Formula  Symmetry  System  Theory  Remark  Result
MgGa2CuAt10  C2/m  -  ML-r²SCAN+rVV10  -  bulk modulus 14 GPa
monoclinic CaAl2O4 (monocalcium aluminate)  C2/c  -  ML-DFT-r2SCAN  -  shear modulus 61 GPa
AlCo gate on ZrO2  -  -  ML-DFT-r2SCAN  a learned potential made the glass; this method failed a lab check  effective work function 3.9 eV
orthorhombic Sr2Sc2O5  Pbam  -  ML-r²SCAN+U  -  formation energy -3.5 eV/atom
triclinic MgNb4VO12  P1  -  ML-DFT-HSE06  -  electronic permittivity 5.3
K3Cu8Se6  C2/m  -  ML-r²SCAN+rVV10  -  plasma frequency 1.6 eV
orthorhombic Sc3Ca5  Cmcm  -  ML-DFT-r2SCAN  -  shear modulus 14 GPa
I4/mmm Pt2Si(100) on Fm-3m CaF2(111)  -  -  ML-r²SCAN+rVV10 with HSE06 band edges  this method failed a lab check  electron barrier 4.1 eV
monoclinic MnPtZn4  P21/m  -  ML-DFT-r2SCAN  -  formation energy -0.3 eV/atom
Ca3Cr2Si3Ge3O18  Ia-3d  -  ML-r²SCAN+rVV10  -  bulk modulus 167 GPa
amorphous germanium-antimony-tellurium (22 at.% Ge, 51 at.% Sb and 27 at.% Te)  -  -  ML-DFT-r2SCAN  a learned potential made the glass  static dielectric constant 41
monoclinic Ca8Ga3C8  C2/m  -  ML-DFT-r2SCAN  -  shear modulus 32 GPa
trigonal LiGeSiS  P-3m1  (0001) slab  an ML model of the study of adsorption in HSE06 (starting from r²SCAN's structures)  -  adsorption energy of O by HSE06 1.9 eV
Na2MgAl2SiO4(PO4)2  I41/acd  -  ML-DFT-HSE06  -  predicted band gap 7.1 eV
orthorhombic La5CoAu2N  Cmc21  -  ML-DFT-HSE06  -  predicted band gap 0.0 eV
orthorhombic AgHgSBr  Pmma  -  ML-r²SCAN+rVV10  -  electron effective mass 0.3 m_e
RhAsSe  P213  -  ML-DFT-HSE06  -  predicted band gap 1.5 eV
TaIr on ZnO(10-10)  -  -  ML-r²SCAN with HSE06 band edges  this method failed a lab check  electron barrier -0.2 eV
R-3c FeBO3(0001) on F-43m InP(111)B  -  -  ML-r²SCAN+rVV10 with HSE06 band edges  -  valence offset (film less substrate) -2.4 eV
interface between NdO0.91N0.39 and GaN  -  -  ML-r²SCAN with hybrid band edges  a learned potential made the glass; this method failed a lab check; 4f levels left out  electron barrier 0.5 eV
Al0.75Ga0.25As0.875P0.125/GaAs on GaAs(001)  -  -  ML-HSE06+SOC  this method failed a lab check  hole barrier from the first layer into the second -0.5 eV
trigonal Ti2GeSe2  P-3c1  (0001) slab  ML-r²SCAN+D4  -  surface energy 0.1 J/m2
La5Zn2O2  Ima2  -  ML-r²SCAN+rVV10  -  formation energy -1.5 eV/atom
amorphous In42Ge27Sn19Zn12 oxide  -  -  ML-r²SCAN+rVV10  a learned potential made the glass  formation energy -1.7 eV/atom
monoclinic CaAu2Sn3  C2/m  -  ML-DFT-r2SCAN  -  bulk modulus 65 GPa
Fm-3m Au(111) on C2/c GdNbO4(110)  -  -  ML-r²SCAN+rVV10 with HSE06 band edges  this method failed a lab check; 4f levels left out  electron barrier 3.1 eV
monoclinic In2ZnSiSe2S2  C2  vacancy on the In sublattice  ML-r²SCAN with HSE06 band edges  further charges may be stable  transition level above valence band (0/-1) 0.1 eV
orthorhombic Zr3Re10N20  Pnnm  -  ML-DFT-r2SCAN  -  formation energy -0.5 eV/atom
trigonal Zr2Te3  P-3m1  (0001) slab  ML-r²SCAN+rVV10  -  work function 4.6 eV
tetragonal YCoGe2  P4/nmm  (112) slab  ML-DFT-PBEsol  -  work function 4.1 eV
trigonal MoAs2Te2  P3m1  -  ML-r²SCAN+rVV10  -  predicted band gap 0.7 eV
orthorhombic Rb2Mg3GeAs4  C222  -  ML-r²SCAN+rVV10  -  predicted band gap 0.8 eV